Values estimated by a neural network (not calculations)

RbIrHCl6 (P1) by ML-r²SCAN+rVV10 => m_h* 5.1 mₑ
tetragonal Sr3GeO5 (I4/mcm) by ML-r2SCAN meta-GGA => m_h* 1.62 mₑ
monoclinic SrGaNbO5 (strontium gallium niobium oxide) (C2/c) by ML-r2SCAN meta-GGA => m_h* 3.14 mₑ
KNa2PO4 (P21/c) by ML-r²SCAN+U => m_h* 14.2 mₑ
trigonal LaCoTeO6 (P312) by ML-r2SCAN meta-GGA => m_h* 7.6 mₑ
triclinic H42C27Cl2F (P-1) by ML-r²SCAN+rVV10 => m_h* 11.2 mₑ
triclinic Cs15Na5Sb4O16F8 (P1) by ML-r2SCAN meta-GGA => m_h* 18.7 mₑ
orthorhombic MgZn2Br4F2 (Imma) by ML-r2SCAN meta-GGA => m_h* 1.45 mₑ
trigonal Fr2CsAs2F9 (P-3m1) by ML-r2SCAN meta-GGA => m_h* 2.43 mₑ
monoclinic CsFe2As5O16 (Pc) by ML-r²SCAN+U => m_h* 13.5 mₑ
K2I2Se3Te (P1) by ML-r²SCAN+rVV10 => m_h* 1.06 mₑ
monoclinic YGeBr6 (C2/m) by ML-r²SCAN+rVV10 => m_h* 2.62 mₑ
triclinic Ca6YMn(BO3)6 (P-1) by ML-r²SCAN+U => m_h* 16.6 mₑ
rhombohedral CdSnN2 (cadmium tin nitride) (R-3m) by ML-r²SCAN+rVV10 => m_h* 0.79 mₑ
TiZn3Cu3O8 (P-3c1) by ML-r2SCAN meta-GGA => m_h* 2.30 mₑ
monoclinic B15H14O3 (Pc) by ML-r²SCAN+rVV10 => m_h* 12.6 mₑ
Cd2Ge2SbP3 (C2) by ML-HSE06 with spin-orbit coupling where it matters, averaged at 300 K, over all directions => average hole effective mass (HSE06) 0.284 mₑ
TiSn(BO3)2 (R-3) by ML-r2SCAN meta-GGA => m_h* 1.38 mₑ
monoclinic Si8C3F22 (C2) by ML-r2SCAN meta-GGA => m_h* 19.3 mₑ
orthorhombic CaSbO2Cl (Cmcm) by ML-r²SCAN+rVV10, averaged at 300 K => mean hole effective mass m_h* 2.08 mₑ
tetragonal EuGdV2O8 (europium gadolinium vanadium oxide) (I-4m2) by ML-r2SCAN meta-GGA => m_h* 8.8 mₑ
tetragonal Tl2NbTeCl5 (I4mm) by ML-r²SCAN+rVV10 => m_h* 0.93 mₑ
orthorhombic YAgBi2Te5 (yttrium silver bismuth telluride) (Cmc2_1) by ML-r²SCAN+rVV10 => m_h* 0.59 mₑ
monoclinic K3Cu2Si2AsP18 (P2/m) by ML-HSE06 with spin-orbit coupling where it matters, averaged at 300 K, over all directions => average hole effective mass (HSE06) 1.63 mₑ